These calculated values have been blurred a little, so none is exact.

In the case of a cubic Sc4C3(110)/tetragonal LaOF(100) junction, the VBM of Sc4C3 relative to LaOF from approximate r2SCAN+rVV10 with HSE06 band edges is about 3.7 eV.
Approximate r2SCAN+rVV10 with HSE06 band edges VBM of DyCl3 relative to CaF2 for a PuBr3-type DyCl3(021)/fluorite CaF2(111) junction (remark: 4f levels left out): about 2.6 eV.
The entry for a tetragonal CaO2(001)/rhombohedral LaAlO3(01-12) junction records the approximate r2SCAN+rVV10 with HSE06 band edges VBM of CaO2 relative to LaAlO3 as about -1.39 eV.
The approximate r2SCAN+rVV10 with HSE06 band edges functional places the VBM of NaCl relative to OsP2 for a cubic NaCl(100)/orthorhombic OsP2(010) junction at -2.47 eV.
Note that the approximate r2SCAN+rVV10 with HSE06 band edges VBM of SrF2 relative to BaTiO3 for a cubic SrF2(110)/rhombohedral BaTiO3(11-20) junction is about -3.02 eV.
The table lists the approximate r2SCAN+rVV10 with HSE06 band edges VBM of Nb2O5 relative to SiC for a monoclinic Nb2O5(100)/SiC(110) [F-43m] junction as about -2.17 eV.
This section concerns a cubic AlP(100)/rhombohedral CdCN2(01-12) junction, whose VBM of AlP relative to CdCN2 in approximate r2SCAN+rVV10 with HSE06 band edges is about 0.47 eV.
Here the VBM of Sr2Nb2O7 relative to HgCdTe2 for Cmc21 Sr2Nb2O7(010) on P-4m2 HgCdTe2(100) [zincblende (110)] is given by approximate r2SCAN+rVV10 with HSE06 band edges as about -2.5 eV.
In the approximate r2SCAN+rVV10 with HSE06 band edges description of a cubic GaAs(110)/tetragonal BAsO4(100) junction, the VBM of GaAs relative to BAsO4 is about 5.93 eV.
For a system consisting of a cubic InP(111)B/hexagonal WS2(0001) junction, the approximate r2SCAN+rVV10 with HSE06 band edges VBM of InP relative to WS2 is 0.15 eV.
Method: approximate r2SCAN+rVV10 with HSE06 band edges; property: VBM of GaO2H relative to CdZnTe2; structure: an orthorhombic GaO2H(100)/tetragonal CdZnTe2(001) [zincblende (100)] junction; value: -4.28 eV.
